Q: What does ML-r²SCAN and HSE06 give for Li₄Sn₃O₈ [R3̄m, rhombohedral]?
A: The electronic dielectric constant is 3.2.